# Machine-learning estimates

ML-r2SCAN with HSE06 band edges gives an Yb contact on 3C-SiC(110) (remark: this method failed a lab check) a barrier height ΦBp of 1.46 eV. ML-r2SCAN+rVV10 gives a (201)-oriented surface of AsSe2 (C2/m) a predicted band gap at the surface of 0.74 eV. ML-DFT (r2SCAN) gives Co5Ni (Cm) an absorptive part of the interband relative permittivity at 0.5 eV of 60. ML-DFT (r2SCAN) predicts that Zn3Cr9Co3Ge2N (Cmcm) has an absorptive part of the interband relative permittivity at 2 eV of 25.2. ML-DFT (r2SCAN) gives CaCuCrSe3 (P21/m) an energy of the next same-spin conduction band above the lowest conduction band of 0.07 eV. ML-r2SCAN+rVV10 predicts that a TiC(100)/TiO2(101) (P42/mnm) junction, fit 2 has a shortest interatomic distance across the interface of 1.95 Å. ML-hybrid DFT (HSE06) predicts that ordered ZrAsTe0.5S0.5 (Imm2) has a bandgap calculated with spin–orbit coupling (SOC) of 0.00 eV. ML-DFT (r2SCAN) predicts that HfPo2Te4 (Imm2) has a 11 component of the elastic stiffness tensor in Voigt notation of 58 GPa. ML-DFT (r2SCAN) predicts that Sr2CdB6O12 (R-3) has a valence-band separation Ev1 − Ev2 of 0.029 eV. ML-DFT (r2SCAN) predicts that Ag2F3 (Imm2) has a Debye velocity of 1.48 km/s. ML-r2SCAN and r2SCAN+rVV10 gives SnMo2O8 (P-3m1) a refractive index (RI) of 1.87. ML-r2SCANh gives Rb4In4(TeO4)(SeO4)7 (Cm) a density ρ of 4.24 g/cm3.